Estimates, from a fitted model

For each compound: ML-estimated formation enthalpy [eV/atom]; ML-estimated volume per atom [Å³]; ML-estimated characteristic Debye temperature [kelvin]; ML-estimated room-temperature thermal conductivity [W/(cm K)]; ML-estimated incompressibility [GPa]
Ti2ErFe10Mo9Ir15: -0.30, 14.2, 363, 0.117, 265
LaAl0.2Ni4.8: -0.28, 14.4, 371, 0.292, 138
Zr₂Mn₇: -0.19, 14.5, 385, 0.059, 126
Ga₄C₃: 0.16, 12.7, 522, 0.103, 141
FeNiO₂ (space group No. 166): -1.36, 10.0, 480, 0.132, 162
Na₂O₆Rb₄Te (space group No. 14): -1.67, 18.5, 258, 0.0086, 39.0
AlCd₂As₂BrO₈: -1.80, 14.5, 332, 0.0194, 72
Ni2PbH2O5: -1.13, 9.6, 383, 0.0360, 110
TmVSe₄: -1.19, 24, 205, 0.0164, 49.6
GaHI₂: -0.32, 31, 122, 0.0157, 12.1
GaK: -0.18, 34, 194, 0.0254, 17.1
Ca2H3I: -0.95, 17.5, 334, 0.0295, 35.1
Na₄SO₃: -1.69, 15.2, 391, 0.0208, 36.3
Au5F21Yb2: -1.95, 15.2, 172, 0.0127, 24.5
Ge₀.₈₅Sn₀.₁₅Ni₁.₂₅Sb: -0.26, 17.5, 294, 0.219, 109
BaTaCl₇: -2.01, 27, 167, 0.0077, 18.8
Rb₂SrO₂ (space group No. 139): -1.94, 22, 243, 0.0159, 39.5
Cu₅₁La₁₄: -0.15, 17.3, 231, 0.260, 82
PdIn₂Se₄: -0.55, 26, 174, 0.0188, 31.0
RhAu: 0.12, 15.3, 249, 0.58, 207
Nd2Cd: -0.26, 30, 176, 0.086, 42.2
KRb₂AlH₆: -0.32, 16.7, 306, 0.0189, 20.7
Cr₁.₂₁Te₁.₈₅Se₀.₁₅: -0.40, 24, 212, 0.0168, 46.1
CdGe: 0.07, 22, 204, 0.208, 56
SMn₂: -0.52, 13.9, 395, 0.0354, 86
LaC₆N₉: 0.01, 14.4, 330, 0.0486, 35.7
CoGeO2: -1.35, 12.2, 383, 0.119, 84
SrAl: -0.24, 32, 271, 0.069, 32.3
Cs₂CF₆: -2.67, 20, 144, 0.0103, 12.9
NaAuBr₄: -0.74, 30, 112, 0.0054, 13.5
AgSe: -0.10, 23, 152, 0.0235, 40.8
Rb2NaCeBr6: -2.11, 37, 146, 0.0065, 16.2